Machine-learning estimates, not calculations

## monoclinic HfO2 [P21/c], first-neighbour pair formed by a single Re atom replacing Hf and substitutional W on the Hf site
ML-predicted HSE06 results
remark: shallow levels aren't counted
CBM-referenced depth of ε(0/-1): 1.05 eV

## SiGe, ordered as zinc blende (the real alloy is random), substitutional Au on the Si site adjacent to the As-on-Si substitution
estimated HSE06 results
remark: shallow levels aren't counted
0/-1 level relative to the VBM: 0.63 eV

## GaP, +3 state of the B interstitial, zinc-blende
ML-r2SCAN results
migration energy: 1.17 eV

## α-Al2O3, Cd on Al's site next to Li on Al's site
surrogate HSE06 results
binding energy (positive if they attract) (Cd_Al(-1) + Li_Al(-1) → Cd_Al–Li_Al(-2)): 0.01 eV

## BAs, diffusing Ti interstitials in charge state +3, zinc-blende
estimated r2SCAN results
hopping barrier for long-range diffusion: 2.65 eV

## zinc-blende ZnS, 0 state of Sb interstitial
ML-r2SCAN results
migration barrier: 0.67 eV

## wurtzite BeO, Sr_Be-V_O complex
surrogate HSE06 results
remark: shallow levels aren't counted
0/-1 level relative to the VBM: 7.52 eV

## diamond, interstitial Be atoms [+2]
surrogate r2SCAN results
migration enthalpy: 1.21 eV

## silicon, Co_i-K_i pair
surrogate HSE06 results
remark: shallow levels aren't counted
thermodynamic +1/0 level above the valence band: 1.06 eV

## beta-Si3N4, nearest-neighbor pair of Sr in place of one Si atom and Re on the Si site
ML-predicted HSE06 results
remark: shallow levels aren't counted
-1/-2 charge-state transition energy above the VBM: 4 eV

## CuAu-I ordered InGaAs2 [P-4m2], P on Ga's site next to Si on Ga's site, an ordered alloy
ML-estimated HSE06 results
association energy for P_Ga(+2) + Si_Ga(+1) → P_Ga–Si_Ga(+3): -0.53 eV

## rhombohedral LaAlO3, complex of substitutional Nb on the Al sublattice and Y at an Al site
ML-estimated HSE06 results
binding energy for Nb_Al(+2) + Y_Al(0) → Nb_Al–Y_Al(+2): 0.12 eV

## zircon, ZrSiO4, Cl on O's site next to La on Si's site
ML-estimated HSE06 results
remark: shallow levels aren't counted
+1/0 level, VBM-referenced: 1.17 eV

## hafnon, HfSiO4, complex of the Fe_i defect and a single Sr atom replacing Si at nearest-neighbour separation
ML-predicted HSE06 results
binding energy associated with Sr_Si(-2) + Fe_i(0) → Sr_Si–Fe_i(-2): 0.48 eV

## bixbyite In2O3, nearest-neighbour pair of substitutional Hf on the In site and the Br-on-O substitution
surrogate HSE06 results
binding energy (positive if they attract) (Br_O(+3) + Hf_In(+1) → Br_O–Hf_In(+4)): -1.09 eV

## hexagonal GaN, As_N-Zr_Ga complex
estimated HSE06 results
remark: shallow levels aren't counted
transition level above valence band (+2/+1): 0.03 eV

## 2H-WSe2, vacancy on the selenium site beside a Ca_W substitution
ML-HSE06 results
remark: shallow levels aren't counted
thermodynamic -1/-2 level above the valence band: 1.01 eV

## wurtzite AlN, empty Al lattice site with the Na-on-Al substitution as its nearest neighbour
estimated HSE06 results
remark: shallow levels aren't counted
-1/-2 thermodynamic level (from VBM): 2.46 eV

## cubic Sc2O3 [Ia-3], complex of Be on the Sc site and an Y atom occupying a Sc site
estimated HSE06 results
remark: shallow levels aren't counted
E(0/-1) − E_VBM: 1.14 eV

## periclase (MgO), Te substituting for O next to interstitial Co
ML-predicted HSE06 results
energy lowering upon pairing, Te_O(0) + Co_i(-1) → Te_O–Co_i(-1): 0.76 eV

## fluorite CeO2, In_Ce-Te_O complex
estimated HSE06 results
remark: shallow levels aren't counted
depth of the +3/+1 level below the CBM: 2.3 eV

## fluorite CaF2, nearest-neighbor pair of a N_i interstitial and As replacing a Ca atom
ML-predicted HSE06 results
remark: shallow levels aren't counted
location of ε(-2/-4) above the valence band edge: 8.52 eV

## tetragonal SrTiO3 [I4/mcm], substitutional Fe on the Ti sublattice paired with a Co atom at an interstitial site
estimated HSE06 results
remark: shallow levels aren't counted
-1/-2 transition level relative to the CBM (downward): 0.04 eV

## cuprite (Cu2O), Br on O's site next to Cl on O's site
ML-predicted HSE06 results
remark: shallow levels aren't counted
transition level below conduction band (+2/0): 1.18 eV

## β-Ga2O3 [C2/m], interstitial Ni beside interstitial Cl
surrogate HSE06 results
binding energy for all-neutral constituents: 0.58 eV

## monoclinic ZrO2, nearest-neighbour configuration of a single Lu atom replacing Zr and the C-on-O substitution
ML-estimated HSE06 results
complex binding energy with E_F at the conduction band's bottom: -0.77 eV

## zinc-blende GaAs, Si_Ga substitution paired with an extra, interstitial O atom
ML-estimated HSE06 results
binding energy (positive if they attract) (between neutral defects): 0.32 eV

## α-quartz SiO2 [P3221], F_O-I_O pair
estimated HSE06 results
binding energy (positive if they attract) (between neutral defects): 3.49 eV

## A-type La2O3, indium atom occupying a lanthanum site paired with a Cr_i interstitial
ML-estimated HSE06 results
binding energy (positive if they attract) (between neutral defects): 0.63 eV

## molybdenite (MoS2) [P63/mmc], Ag replacing a Mo atom next to the Mo vacancy
estimated HSE06 results
binding energy (positive if they attract) (Fermi level at mid-gap): 1.5 eV

## 4H-SiC, Be on Si's site next to Mg on C's site
ML-predicted HSE06 results
binding energy (attraction positive) for Be_Si(-2) + Mg_C(0) → Be_Si–Mg_C(-2): 1.53 eV

## zinc-blende CdTe, nearest-neighbor pair of a La_Cd substitution and bromine at a tellurium site
ML-estimated HSE06 results
E_B (neutral): 0.16 eV